According to ML-r²SCAN, ZrTa$_4$W [F$\bar{4}$3m] has a shear modulus μ of 47 GPa.
At the ML-r²SCAN level, In12Ga4BiP15 [P-4m2] shows a shear modulus μ of 37 GPa.
At the ML-r²SCAN+rVV10 level, C20H20CaN2O8 [P-1] shows a shear modulus μ of 8 GPa.
According to ML-r²SCAN, Sc2SrN3 [C2/m] has a shear modulus μ of 81 GPa.
According to ML-r²SCAN, Zr$_2$TiN$_4$ [Pbam] has a shear modulus μ of 131 GPa.
At the ML-r²SCAN level, LuMn$_2$Sn$_2$ [I4/mmm] shows a shear modulus μ of 25 GPa.
According to ML-r²SCAN, Eu$_3$Bi$_2$O [Pbam] has a shear modulus μ of 24 GPa.
According to ML-PBEsol, Tl3Se4 [P63/m] has a shear modulus μ of 8 GPa.